Formula, Space group, Case, Functional, Result
rhombohedral CaGa4As4S, "R3m, No. 160", for T = 300 K, ML-r2SCAN, lattice contribution to thermal conductivity in the isotopically pure limit 12.1 W m-1 K-1
monoclinic indium tantalate (InTaO4), "P2_1/c, No. 14", for T = 300 K, ML-r2SCAN, lattice contribution to thermal conductivity in the isotopically pure limit 7.9 W m-1 K-1
rhombohedral magnesium hexafluorogermanate (MgGeF6), "R-3, No. 148", -, ML-r2SCAN, "isotopically pure average lattice thermal conductivity at 300 K (r2SCAN, BTE) 7.6 W m-1 K-1"
orthorhombic Sr2VO4Br, "Pbcm, No. 57", temperature: 300, ML-r2SCAN, "isotopically pure average lattice thermal conductivity at 300 K (r2SCAN, BTE) 1.61 W m-1 K-1"
defect wurtzite C2HN3, -, for T = 300 K, ML-r2SCAN, lattice contribution to thermal conductivity in the isotopically pure limit 165 W m-1 K-1
CaHfSiO5, C2/c, -, ML-r2SCAN, "isotopically pure average lattice thermal conductivity at 300 K (r2SCAN, BTE) 2.32 W m-1 K-1"
monoclinic Sb2Te6As4Se3, "C2/m, No. 12", -, ML-r2SCAN, "isotopically pure average lattice thermal conductivity at 300 K (r2SCAN, BTE) 0.97 W m-1 K-1"
Rb3MnSc3S8, R-3m, -, ML-r2SCAN+rVV10, "isotopically pure average lattice thermal conductivity at 300 K (r2SCAN, BTE) 2.86 W m-1 K-1"